crystal  theory  γ_int [J/m2]
TaIr3 on a β-Ga2O3(001) substrate  ML-DFT-r2SCAN  2.20
Pd2Ge on an In2AsP(001) substrate  ML-DFT-r2SCAN  0.75
Mg2Er on a Ge(111) substrate  ML-DFT-r2SCAN  -0.97
Mg3La on a Ge(110) substrate  ML-DFT-r2SCAN  -0.91
VPd3 on an AlAs(001) substrate  ML-DFT-r2SCAN  0.21
PdSi on AlN(0001)  ML-DFT-r2SCAN  1.74
EuSi2 on Ge(110)  ML-DFT-r2SCAN  0.11
CoSn2 on Si(110), with segregated Cl  ML-DFT-r2SCAN  0.33
Hf5Si3 on a Si(001) substrate, with C segregated at the interface  ML-DFT-r2SCAN  0.94
Mo2B on a CdZnTe2(001) substrate  ML-DFT-r2SCAN  1.67
Hf3Si2 on a ZnS(110) substrate  ML-DFT-r2SCAN  0.35
Er2Pt on a 4H-SiC(000-1) substrate  ML-DFT-r2SCAN  1.28
Y on an AlP(110) substrate  ML-DFT-r2SCAN  -2.06
IrSn on ZnS(001)  ML-DFT-r2SCAN  1.05
Cu2As on Si(110)  ML-DFT-r2SCAN  0.47
LaRh3 on a Ge(111) substrate  ML-DFT-r2SCAN  -0.75
NbC on a GaP(110) substrate  ML-DFT-r2SCAN  0.66
V on a Ge(001) substrate  ML-DFT-r2SCAN  0.36
V3Sn on an AlP(110) substrate  ML-DFT-r2SCAN  0.74
ZrIr2 on a ZnS(110) substrate  ML-DFT-r2SCAN  0.69
TaPd3 on a Si(110) substrate, with P segregated at the interface  ML-DFT-r2SCAN  0.10
Nb3Sb on a CdS(0001) substrate  ML-DFT-r2SCAN  0.24
MgCu2 on a c-BN(001) substrate  ML-DFT-r2SCAN  4.00
NiB on a β-Ga2O3(010) substrate  ML-DFT-r2SCAN  1.35